{"formula": "Co2In4LaMg8Mn", "sg": "I-42m", "xc": "ML-r2SCAN", "formation energy [eV/atom]": -0.1}
{"formula": "FInLi2O2", "sg": "Pmmn", "case": "vacancy-mediated fluorine self-diffusion, ion charge: -1, path: the easiest", "xc": "ML-HSE06 on a learned potential's paths", "migration barrier [eV]": 0.9}
{"formula": "CaO6Sc2Ti", "sg": "R3", "case": "aluminum at the titanium position, under the most favorable growth conditions for the defect", "xc": "ML-r²SCAN with HSE06 band edges", "remark": "further charges may be stable", "formation energy with Fermi level in mid gap [eV]": 0.2}
{"formula": "monolayer GaSe on Ru(11-20)", "xc": "ML-r²SCAN+rVV10", "unrelaxed work of separation [J/m²]": 1.6}
{"formula": "MgBeSi2Sb4", "sg": "P21", "xc": "ML-HSE06", "electronic permittivity": 11}
{"formula": "Pm-3m PrHg(100) on I-42d CuInSe2(101)", "xc": "ML-r²SCAN+rVV10 with HSE06 band edges", "remark": "this method failed a lab check; 4f levels left out", "electron barrier [eV]": -0.1}
{"formula": "ErH2 on diamond(110)", "xc": "ML-r²SCAN with HSE06 band edges", "remark": "this method failed a lab check; 4f levels left out", "electron barrier [eV]": 4.3}
{"formula": "Hf2Mg", "sg": "P63/mmc", "xc": "ML-r2SCAN", "estimated band gap [eV]": 0.0}
{"formula": "C4SbTi6(111) surface", "sg": "Cmcm", "xc": "ML-r2SCAN", "surface energy [J/m2]": 1.9}
{"formula": "AlBaSi2(11-21) surface", "sg": "P-3m1", "xc": "ML-r2SCAN", "work function [eV]": 3.3}
{"formula": "Zr4CoNi4Hg2C4", "sg": "P63/mmc", "case": "(10-11) surface", "xc": "ML-r2SCAN", "surface energy [J/m2]": 2.0}
{"formula": "a-TaWGaOx (Ta:W:Ga = 72:20:8)", "xc": "ML-r²SCAN with HSE06's shift", "remark": "a learned potential made the glass; this method failed a lab check", "estimated Tauc gap [eV]": 4.3}
{"formula": "TiN(100)/Ba2ZnO3(001) Schottky contact", "xc": "ML-r²SCAN+rVV10 with HSE06 band edges", "remark": "this method failed a lab check", "electron barrier [eV]": 0.6}
{"formula": "CdSnAs2(110) deposited on CsF(110)", "xc": "ML-r²SCAN+rVV10 with HSE06 band edges", "valence offset (film less substrate) [eV]": 4.1}
{"formula": "AsAu3La", "sg": "P4/nmm", "xc": "ML-r2SCAN", "estimated band gap [eV]": 0.0}
{"formula": "B6CGeP6", "sg": "R3m", "xc": "ML-r²SCAN+rVV10, quasi-harmonic to first order", "mean linear thermal expansion at 300 K by r2SCAN [10⁻⁶/K]": 3}
{"formula": "PdCu2Al4", "sg": "I4/mmm", "case": "(001) surface", "xc": "ML-r2SCAN", "work function [eV]": 4.4}
{"formula": "Zn2GeSiN4", "sg": "Pmc21", "xc": "ML-HSE06", "estimated band gap [eV]": 3.5}
{"formula": "Al3N5NiSi(001) surface", "sg": "P21", "xc": "ML-r2SCAN", "ionization energy [eV]": 4.9}
{"formula": "Ga2O7Pt2(011) surface", "sg": "P21/c", "case": "from the bulk band edges", "xc": "ML-HSE06", "ionization energy [eV]": 7.7}
{"formula": "O6Pt2Ti(03-32) surface", "sg": "P321", "xc": "ML-r²SCAN+U", "surface energy [J/m2]": 1.7}
{"formula": "single-layer SnS/VSe2 interface", "xc": "ML-r²SCAN+rVV10 with HSE06 band edges", "remark": "this method failed a lab check", "electron barrier [eV]": 1.8}
{"formula": "Ca3GaPt8", "sg": "R3m", "xc": "ML-r2SCAN", "bulk modulus [GPa]": 152}
{"formula": "Ni3P(110) deposited on CdTe(110)", "xc": "ML-r²SCAN+rVV10", "remark": "this method failed a lab check", "work of separation [J/m²]": 1.0}
{"formula": "amorphous Mg0.9Hf0.1O1.1 on 4H-SiC", "xc": "ML-r²SCAN with hybrid band edges", "remark": "a learned potential made the glass; this method failed a lab check", "electron barrier [eV]": 0.0}
{"formula": "La2CuTiO6", "sg": "P21/c", "case": "Cu and Ti on each other's sites, charge: 0", "xc": "ML-r²SCAN+U", "energy to exchange two nearby atoms [eV]": 0.7}
{"formula": "Ag2BaS2(10-10) surface", "sg": "P-3m1", "case": "from the bulk band edges", "xc": "ML-HSE06", "ionization energy [eV]": 4.4}
{"formula": "Mn2Fe3Se5S15", "sg": "P-1", "xc": "ML-r²SCAN, averaged at 300 K, over all directions", "mean hole mass [mₑ]": 4}
{"formula": "CsDySSe(10-10) surface", "sg": "P63mc", "xc": "ML-r²SCAN+rVV10", "remark": "4f levels left out", "ionization energy [eV]": 4.3}
{"formula": "I41/a HfGeO4(001) on Fd-3m Ca2Ta2O7(100)", "xc": "ML-r²SCAN+rVV10 with HSE06 band edges", "valence offset (film less substrate) [eV]": -2.5}
{"formula": "La2Sn2O5", "sg": "P21/m", "xc": "ML-r²SCAN+rVV10", "estimated band gap [eV]": 1.8}
{"formula": "Ca8(NH2)3(OH)2F11", "sg": "Pm", "case": "(10-1) surface", "xc": "ML-r2SCAN", "surface energy [J/m2]": 0.5}